Rough figures, taken from calculations and perturbed at random

Calculations on a W–vacancy defect pair (W_Hf–Va_Zr) in HfZrO4 (Pc, No. 7) (chemically ordered alloy) with approximate HSE (remark: the host may rearrange around W_Hf–v_Zr(+1); the host may rearrange around v_Zr(-1); v_Zr can rearrange into a lower defect; a level of W_Hf–v_Zr may be missing) yield a binding energy (positive if they attract) (W_Hf(+2) + v_Zr(-1) → W_Hf–v_Zr(+1)) of 1.04 eV.